Surrogate-model predictions

{"formula": "WSi2(101) [I4/mmm] grown on SrCuAs(0001) [P6_3/mmc]", "xc": "surrogate r2SCAN+rVV10", "remark": "this method failed a lab check: work of separation", "W_sep [J/m2]": 1.23}
{"formula": "Cr2O3(0001) [R-3c] grown on B(10-11) [R-3m]", "xc": "surrogate r2SCAN+rVV10", "W_sep [J/m2]": 3.75}
{"formula": "Pd(100) [Fm-3m] grown on Co2MnSi(110) [Fm-3m]", "xc": "surrogate r2SCAN+rVV10", "W_sep [J/m2]": 4.43}
{"formula": "HfO2(101) [P4_2/nmc] grown on Cu2ZnSiS4(010) [Pmn2_1]", "xc": "surrogate r2SCAN+rVV10", "W_sep [J/m2]": 0.82}
{"formula": "ScRh3(110) [Pm-3m] grown on Bi2S3(100) [Pnma]", "xc": "surrogate r2SCAN+rVV10", "remark": "this method failed a lab check: work of separation", "W_sep [J/m2]": 2.27}
{"formula": "MoN(0001) covered by RuAl(110)", "xc": "surrogate r2SCAN+rVV10", "remark": "this method has passed no lab check, and failed one on pairs that react", "W_sep [J/m2]": 3.49}
{"formula": "ZrO2(100) [Pca2_1] grown on BaBr2(100) [Pnma]", "xc": "surrogate r2SCAN+rVV10", "W_sep [J/m2]": 0.55}
{"formula": "Fd-3m LaPt2(111) on P-3m1 Ge2Sb2Te5(0001)", "xc": "surrogate r2SCAN+rVV10", "remark": "this method failed a lab check: work of separation", "W_sep [J/m2]": 1.58}
{"formula": "SrGa2Te4(110) [Cccm] grown on Ca3AsN(110) [Pnma]", "xc": "surrogate r2SCAN+rVV10", "W_sep [J/m2]": 1.22}
{"formula": "Sc3InN(111) [Pm-3m] grown on YbIn(111) [Pm-3m]", "xc": "surrogate r2SCAN+rVV10", "W_sep [J/m2]": 2.41}
{"formula": "Cs(100) [Im-3m] grown on BeO2H2(011) [P2_12_12_1]", "xc": "surrogate r2SCAN+rVV10", "remark": "this method failed a lab check: work of separation", "W_sep [J/m2]": 0.33}
{"formula": "TaC(110) covered by V(110)", "xc": "surrogate r2SCAN+rVV10", "remark": "this method has passed no lab check, and failed one on pairs that react", "W_sep [J/m2]": 5.59}